Surrogate-model predictions

With ML-estimated HSE, we obtain for P on W's site next to interstitial Cu in 2H-WS2 (P63/mmc) an E_bind ((P_W-Cu_i)× from P_W′ + Cu_i•, positive = bound) of 0.98 eV. With ML-predicted r²SCAN, we obtain for vacancy-mediated Ca diffusion on the W sublattice in tungsten (W) (#229) (bcc) a migration barrier of 2.06 eV. With ML-HSE, we obtain for a nearest-neighbor Ga_Al–Sn_Al pair in sapphire (alumina) an E_bind ((Ga_Al-Sn_Al)′′′ from Ga_Al′′ + Sn_Al′, positive = bound) of -0.22 eV. Calculations on a nearest-neighbor Ga_As–F_i pair in zincblende gallium arsenide with ML-predicted HSE yield an E_bind ((Ga_As-F_i)• from Ga_As× + F_i•, positive = bound) of 1.04 eV. With estimated HSE, we obtain for a nearest-neighbor Sn_C–N_i pair in 4H-silicon carbide (#186) an E_bind ((Sn_C-N_i)× from Sn_C× + N_i×, positive = bound) of -0.04 eV. Calculations on a nearest-neighbor B_Zr–V_Zr pair in HZO (HfZrO4) (#7) (alloy in an ordered configuration) with estimated HSE (remark: shallow levels aren't counted) yield an acceptor ionization energy (0/-1) of 1.29 eV. Calculations on Sn migration by the interstitial mechanism in LiTaO3 (R3c) (rhombohedral, charge 0) with ML-r²SCAN yield a migration barrier of 1.01 eV. With surrogate HSE, we obtain for interstitial Cu next to interstitial Li in monoclinic HfO2 (P21/c) (remark: shallow levels aren't counted) a (0/-2) defect level above the top of the valence band of 5.6 eV. With ML-predicted HSE, we obtain for a nearest-neighbor Ga_Zn–Re_Zn pair in B4 zinc oxide (remark: shallow levels aren't counted) a (+4/+3) defect level above the top of the valence band of 0.73 eV. With ML-estimated HSE, we obtain for a nearest-neighbor Li_Ti–Mg_Ti pair in tetragonal strontium titanate (#140) (remark: shallow levels aren't counted) an acceptor ionization energy (0/-1) of 0.53 eV. With ML-predicted HSE, we obtain for a nearest-neighbor Nb_Ga–O_i pair in zincblende gallium phosphide (remark: shallow levels aren't counted) a (+2/+1) defect level above the top of the valence band of 0.62 eV. With ML-predicted HSE, we obtain for a nearest-neighbor N_O–Sc_In pair in c-indium oxide an E_bind ((N_O-Sc_In)•• from N_O•• + Sc_In×, positive = bound) of 0.43 eV.